Formula, Space group, Method, Static dielectric constant ε0
GaFe3O6, "Cc, no. 9", ML-r2SCAN, 19.1
RaBi2Al2O7, "R32, no. 155", ML-r2SCAN, 10.4
ScHfPS2, "P3m1, no. 156", ML-r2SCAN and r2SCAN+rVV10, 27.3
Bi4Se5S, "C2/m, no. 12", ML-r2SCAN, 92
double perovskite Ca2NiWO6, -, "ML-r2SCAN+U, with HSE06's ε∞", 18.4
CsCdAuS2, "Cmme, no. 67", ML-r2SCAN and r2SCAN+rVV10, 9.2
AgSc2F12, P-1, ML-r2SCAN+rVV10 and HSE06, 7.5
BaTiWO6, "Pmc2_1, no. 26", ML-r2SCAN, 40.3